Estimated by a model fitted to DFT

Calculations on In on Si's site next to O on N's site in β-Si3N4 [P63/m] with surrogate HSE06 yield an Eb for Fermi energy at the conduction band edge (energy released on pairing) of -0.99 eV.

Calculations on the lithium–titanium complex (Li_i–Ti_Ga) in wurtzite gallium nitride [P63mc] with estimated HSE06 yield an Eb for Ti_Ga^{•} + Li_i^{•} -> (Ti_Ga-Li_i)^{••} (energy released on pairing) of -0.38 eV.

Calculations on the tin–carbon complex (Sn_Hf–C_Hf) in monoclinic hafnium oxide with ML-HSE06 yield an Eb for C_Hf^{••} + Sn_Hf^{×} -> (C_Hf-Sn_Hf)^{••} (energy released on pairing) of 0.5 eV.

Calculations on nitrogen interstitial migration in bixbyite indium oxide (1- charge state) with estimated r²SCAN yield a migration barrier of 1.82 eV.

With ML-estimated HSE06, we obtain for the vacancy–vacancy complex (V_Zr–V_Zr) in ordered Hf0.5Zr0.5O2 [Pc] (atomically ordered alloy) an Eb for V_Zr′′ + V_Zr′′ -> (V_Zr-V_Zr)′′′′ (energy released on pairing) of 1.02 eV.

Calculations on the tellurium–indium complex (Te_O–In_Ti) in tetragonal strontium titanate with surrogate HSE06 yield an Eb for In_Ti′ + Te_O^{••••} -> (In_Ti-Te_O)^{•••} (energy released on pairing) of 0.36 eV.

Calculations on Ba migration by the interstitial mechanism in SiC [P63mc] (4H, charge +2) with ML-r²SCAN yield a migration barrier of 1.87 eV.

Calculations on cobalt interstitial migration in monoclinic zirconia (2+ charge state) with estimated HSE06 yield a migration barrier of 3.03 eV.

With ML-predicted r²SCAN, we obtain for oxygen-vacancy-assisted migration of oxygen-site iodine in tetragonal tin monoxide (3+ charge state) a migration barrier of 1.77 eV.

With ML-predicted HSE06, we obtain for the phosphorus–germanium complex (P_Si–Ge_Si) in low quartz (silica) an Eb for Ge_Si^{×} + P_Si′ -> (Ge_Si-P_Si)′ (energy released on pairing) of 1.11 eV.

With surrogate r²SCAN, we obtain for hafnium interstitial migration in diamond-cubic germanium (neutral charge state) a migration barrier of 1.76 eV.

With surrogate HSE06, we obtain for the chlorine–germanium complex (Cl_i–Ge_Si) in silicon-I an Eb for neutral pair from neutral constituents (energy released on pairing) of -0.05 eV.

Calculations on the tungsten–copper complex (W_Al–Cu_Al) in alpha-alumina with ML-HSE06 (remark: shallow levels aren't counted) yield a (+1/0) defect level above the top of the valence band of 3.53 eV.

Calculations on the carbon–titanium complex (C_i–Ti_B) in cubic boron arsenide with ML-HSE06 yield an Eb for Ti_B^{×} + C_i^{×} -> (Ti_B-C_i)^{×} (energy released on pairing) of 0.61 eV.

Calculations on the sodium–scandium complex (Na_i–Sc_Sn) in rutile tin dioxide [P42/mnm] with ML-estimated HSE06 (remark: shallow levels aren't counted) yield a (+1/0) defect level above the top of the valence band of 0.43 eV.

With ML-predicted HSE06, we obtain for the potassium–zirconium complex (K_i–Zr_Zn) in zinc blende ZnS an Eb for Zr_Zn^{×} + K_i^{•} -> (Zr_Zn-K_i)^{•} (energy released on pairing) of 0.38 eV.

With estimated r²SCAN, we obtain for molybdenum interstitial migration in anatase titanium dioxide (2+ charge state) a migration barrier of 1.43 eV.

Calculations on Na on Sc's site next to interstitial N in C-type Sc2O3 with ML-HSE06 (remark: shallow levels aren't counted) yield a (-4/-5) defect level below the bottom of the conduction band of 0.72 eV.

Calculations on the silicon–bromine complex (Si_La–Br_O) in hexagonal lanthanum oxide [P-3m1] with surrogate HSE06 (remark: shallow levels aren't counted) yield a (0/-2) defect level above the top of the valence band of 4.76 eV.

Calculations on the chlorine–magnesium complex (Cl_i–Mg_Ga) in monoclinic gallium oxide with surrogate HSE06 (remark: shallow levels aren't counted) yield a (-1/-2) defect level above the top of the valence band of 3.95 eV.

With ML-r²SCAN, we obtain for bromine interstitial migration in ordered zinc blende Si0.5Ge0.5 (3+ charge state) a migration barrier of 1.8 eV.

With ML-estimated HSE06, we obtain for the strontium–arsenic complex (Sr_Ce–As_O) in fluorite ceria (remark: shallow levels aren't counted) a (+5/+3) defect level above the top of the valence band of 1.21 eV.

Calculations on copper-vacancy-assisted migration of copper-site chromium in fcc copper with ML-r²SCAN yield a migration barrier of 0.73 eV.

With ML-estimated HSE06, we obtain for the strontium–silver complex (Sr_W–Ag_W) in 2H-tungsten diselenide (remark: shallow levels aren't counted) a (-2/-3) defect level below the bottom of the conduction band of 0.16 eV.